# ML estimates for real and hypothetical materials (not simulated directly)

ML-r2SCAN predicts that Si₀.₇₆Al₀.₁₉Sc₀.₀₅ON₀.₅₉ glass (remark: a learned potential made the glass) has a formation energy per atom of -2.2 eV per atom.

ML-r2SCAN predicts that amorphous Al46Mg42La9Si3 oxide (remark: a learned potential made the glass) has a formation energy per atom of -3.1 eV per atom.

ML-r2SCAN gives Al₂O₃-Y₂O₃-SiO₂-Sc₂O₃ glass (15.7 mol% Y₂O₃, 14.8 mol% SiO₂ and 2.8 mol% Sc₂O₃, balance Al₂O₃) (remark: a learned potential made the glass) a formation energy per atom of -3.2 eV per atom.

ML-r2SCAN+D3 predicts that Se₉₁Si₉ glass (remark: a learned potential made the glass) has a formation energy per atom of 0.0 eV per atom.

ML-r2SCAN+D3 predicts that Te₅₁Ga₁₆Si₁₆Ge₉Se₈ glass (remark: a learned potential made the glass) has a formation energy per atom of -0.1 eV per atom.

ML-r2SCAN gives Al₂O₃-SiO₂-La₂O₃ glass (33.3 mol% SiO₂ and 8.3 mol% La₂O₃, balance Al₂O₃) (remark: a learned potential made the glass) a formation energy per atom of -3.2 eV per atom.

ML-r2SCAN gives amorphous Mg57Sb43 oxide (remark: a learned potential made the glass) a formation energy per atom of -2.4 eV per atom.

ML-r2SCAN+D3 gives Se₅₅Te₂₀Si₁₈As₇ glass (remark: a learned potential made the glass) a formation energy per atom of -0.2 eV per atom.

ML-r2SCAN gives SiO₂-Ta₂O₅-TiO₂-Al₂O₃ glass (23.2 mol% Ta₂O₅, 18.1 mol% TiO₂ and 5.8 mol% Al₂O₃, balance SiO₂) (remark: a learned potential made the glass) a formation energy per atom of -2.9 eV per atom.

ML-r2SCAN gives Ta₀.₅₄Si₀.₄₆O₁.₂₈N₀.₆₆ glass (remark: a learned potential made the glass) a formation energy per atom of -2.2 eV per atom.

ML-r2SCAN predicts that Y₂O₃/La₂O₃-doped SiO₂ glass (18 mol% Y₂O₃ and 6.2 mol% La₂O₃) (remark: a learned potential made the glass) has a formation energy per atom of -3.3 eV per atom.

ML-r2SCAN predicts that Sc₂O₃-doped SiO₂ glass (6.4 mol% Sc₂O₃) (remark: a learned potential made the glass) has a formation energy per atom of -3.0 eV per atom.

ML-r2SCAN gives amorphous Si57Sc43 oxynitride with 30% N (remark: a learned potential made the glass) a formation energy per atom of -2.6 eV per atom.

ML-r2SCAN+D3 gives Si₄₁Te₂₈Ga₂₄Se₇ glass (remark: a learned potential made the glass) a formation energy per atom of -0.2 eV per atom.

ML-r2SCAN+D3 gives Ge₄₃Se₂₉Si₁₇Te₁₁ glass (remark: a learned potential made the glass) a formation energy per atom of 0.0 eV per atom.

ML-r2SCAN gives amorphous Se53Ta36Al11 oxide (remark: a learned potential made the glass) a formation energy per atom of -2.2 eV per atom.

ML-r2SCAN gives amorphous Al31Si28Mg21La20 oxide (remark: a learned potential made the glass) a formation energy per atom of -3.2 eV per atom.

ML-r2SCAN gives amorphous S74Ta26 oxide (remark: a learned potential made the glass) a formation energy per atom of -2.2 eV per atom.

ML-r2SCAN+D3 predicts that Se₄₅Sb₂₈Si₂₇ glass (remark: a learned potential made the glass) has a formation energy per atom of -0.2 eV per atom.

ML-r2SCAN gives Al₂O₃-SiO₂-TiO₂ glass (32.5 mol% Al₂O₃ and 9.3 mol% TiO₂, balance SiO₂) (remark: a learned potential made the glass) a formation energy per atom of -3.0 eV per atom.

ML-r2SCAN gives SiO₂-MgO-Al₂O₃-TiO₂ glass (29.9 mol% MgO, 10.7 mol% TiO₂ and 7 mol% Al₂O₃, balance SiO₂) (remark: a learned potential made the glass) a formation energy per atom of -3.0 eV per atom.

ML-r2SCAN gives amorphous Y53Sr30C11Mg6 oxide (remark: a learned potential made the glass) a formation energy per atom of -3.3 eV per atom.

ML-r2SCAN+D3 predicts that Se₄₉S₂₃Sb₂₁Ge₇ glass (remark: a learned potential made the glass) has a formation energy per atom of -0.1 eV per atom.

ML-r2SCAN gives Si₀.₄₉Sr₀.₂₆Sc₀.₂₅O₀.₈₉N₀.₄₈ glass (remark: a learned potential made the glass) a formation energy per atom of -2.6 eV per atom.